Estimated by a model fitted to DFT

We ran surrogate r²SCAN+rVV10 on Fd3̄m ScNi₂(111) grown on R3m molybdenum disulfide (0001) (remark: this method failed a lab check: work of separation) and found that its ideal work of separation is 1.6 J/m².
We ran surrogate r²SCAN+rVV10 on Pmmn Cu3Al(100) on Pm-3m TiTc(110) and found that its ideal work of separation is 3.9 J/m².
We ran surrogate r²SCAN+rVV10 on a lead(111) coating on tellurium dioxide (101) (remark: this method failed a lab check: a work of adhesion's change between two substrates) and found that its ideal work of separation is 0.4 J/m².
We ran surrogate r²SCAN+rVV10 on Fd3̄m silicon(111) grown on R3̄m antimony telluride (0001) and found that its ideal work of separation is 1 J/m².